B2 TmSb(310) slab
functional: ML-r2SCAN+rVV10
surface formation energy: 0.61 J m⁻²

monolayer BiOCl on NiTe2
functional: ML-r2SCAN+rVV10
work of adhesion W_adh for rigid separation: 0.23 J m⁻²

NiSO3·3H2O (P21/c)
functional: ML-r2SCAN+U+rVV10
K0: 44.1 GPa

K0.5Ag0.5TaO3/PbHf0.5Ti0.5O3 on PbHfO3(001)
functional: an ML model of a dielectric-dependent hybrid + SOC
remark: this method failed a lab check
valence band discontinuity ΔEv (positive if higher in K0.5Ag0.5TaO3): -0.58 eV